Learned estimates of DFT results for real and hypothetical materials:

Q: What does ML-DFT (r2SCAN) give for NbMn2Pd9 intermetallic in P4/mmm?
A: The shear modulus is 69 GPa.

Task: estimate the ML-DFT (r2SCAN) result for V2Mo2O11 in Pmn21.
Answer: static permittivity 43.3

Q: What does ML-DFT (r2SCAN) give for HfAl3Mo5Pd30 intermetallic in I4mm?
A: The phonon-limited resistivity at 300 K is 44.0 μΩ cm.

Q: What does ML-DFT (r2SCAN) give for CaAl5 intermetallic in P-3m1?
A: The shear modulus is 32.4 GPa.

Task: estimate the ML-DFT (r2SCAN) result for Rb and Na on each other's sites in RbNa2PS4 in P-421c (charge: 0).
Answer: energy to exchange two nearby atoms 0.65 eV

Task: estimate the ML-DFT (r2SCAN) result for Ba3CaSi2O8 in P-3m1.
Answer: bulk modulus 92 GPa

Task: estimate the ML-DFT (r2SCAN) result for potassium hafnium arsenide (K2HfAs2) in Ibam.
Answer: shear modulus 8.8 GPa

Task: estimate the ML-r²SCAN+rVV10 with HSE06 band edges result for PtS2 monolayer contacted by PdBi2 (remark: this method failed a lab check).
Answer: electron barrier 0.61 eV

Q: What does ML-DFT (r2SCAN) give for potassium strontium magnesium fluoride (K2Sr2Mg5F16) in P4_122?
A: The energy of formation is -3.80 eV/atom.

Q: What does an ML model of a learned potential give for Al2O3-TiO2-Sc2O3-SiO2 glass (molar ratio 61:23.7:8.5:6.8)?
A: The density is 3.18 g/cm³.

Task: estimate the ML-r²SCAN+rVV10 with HSE06 band edges result for RbLuS2(10-14) (R-3m) with a PtP2(110) (Pa-3) overlayer, fit 3.
Answer: valence offset (film less substrate) 0.89 eV

Q: What does ML-DFT (r2SCAN) give for LaCoCuSn2 intermetallic in I-4m2?
A: The predicted band gap is 0.00 eV.

Q: What does ML-DFT (r2SCAN) give for the (131) surface of Zr5Ti13 intermetallic in Cmmm?
A: The work function is 3.90 eV.

Q: What does ML-DFT (r2SCAN) give for Zr6Co2CN in Pm-3m?
A: The shear modulus is 90 GPa.

Q: What does ML-r²SCAN+rVV10 give for the Si-ended La2SiO5(010)–Au(001) interface (remark: this method failed a lab check)?
A: The work of separation is 0.72 J/m².

Q: What does ML-DFT (r2SCAN) give for a stack with a mixed oxide of tantalum (50%) and terbium (50%) between amorphous SiO2 and amorphous HfO2 (remark: a learned potential made the glass; this method failed a lab check; the HfO2 is largely crystalline)?
A: The threshold shift is -0.189 V.

Q: What does ML-r²SCAN with HSE06 band edges give for substitutional Ge on the As site (GeAs) in magnesium arsenide (MgAs2) in I4_122 (remark: further charges may be stable)?
A: The transition level above valence band (+1/0) is 0.42 eV.

Task: estimate the ML-DFT (r2SCAN) result for Sb3Pb on an amorphous HfO2 substrate, with 4.5 interfacial O atoms per nm² (remark: a learned potential made the glass).
Answer: unrelaxed work of separation 2.05 J/m²

Task: estimate the ML-DFT (r2SCAN) result for Tl in Pd at 850 K.
Answer: free energy of segregation to grain boundaries -0.25 eV

Q: What does ML-DFT (r2SCAN) give for CoNiPd2 intermetallic in P4/ncc?
A: The mean linear thermal expansion at 300 K is 13.2 ppm/K.

Task: estimate the ML-RPBE result for the (10-10) surface of Fe2Al5 intermetallic in P6_3/mmc.
Answer: adsorption energy of H by RPBE -0.35 eV

Q: What does ML-HSE06 with spin–orbit coupling give for the GaAs/Hg0.1875Mg0.8125S0.75Te0.25 heterojunction, coherently strained to (001)-oriented GaAs (remark: this method failed a lab check)?
A: The electron barrier from the first layer into the second is -0.08 eV.

Task: estimate the ML-r²SCAN with HSE06 band edges result for Be on B's site in BAl3As4 in P-43m (remark: further charges may be stable).
Answer: transition level above valence band (0/-1) 0.06 eV

Q: What does ML-hybrid DFT (HSE06) give for substitutional Co on the Zr site (CoZr) in ordered Hf0.75Zr0.25S2 in R-3m (remark: further charges may be stable)?
A: The transition level above valence band (+1/0) is 0.23 eV.

Task: estimate the ML-r²SCAN+rVV10 result for C8H14O8 in P-1.
Answer: hole mass 8.7 m_e

Q: What does ML-DFT (r2SCAN) give for Sn0.58Ti0.38Al0.04O0.79N0.79 glass (remark: a learned potential made the glass)?
A: The static dielectric constant is 26.3.

Q: What does ML-r²SCAN+rVV10 give for manganese dissolved at low concentration in elemental bismuth (Bi) in R-3m?
A: The heat of solution from its element is 1.04 eV.

Q: What does ML-r²SCAN+rVV10 give for Pm-3n V3Sn(110) on P6/mmm SrAg5(10-10) (remark: this method failed a lab check)?
A: The work of separation is 3.07 J/m².

Q: What does ML-r²SCAN+rVV10 give for GeSb2Te4(0001) (R-3m) deposited on Rh2O3(100) (Pbcn) (remark: this method failed a lab check)?
A: The work of separation is 1.25 J/m².

Q: What does ML-r²SCAN+D3 give for S69Sb17Ga14 glass (remark: a learned potential made the glass)?
A: The formation energy is -0.27 eV/atom.

Q: What does ML-DFT (r2SCAN) give for the (110) surface of scheelite-type potassium tetraoxorhenate(VII) (from the bulk band edges)?
A: The ionization energy is 8.09 eV.

Q: What does ML-DFT (r2SCAN) give for YGaO3 in Pnma?
A: The mean electron mass is 0.44 m_e.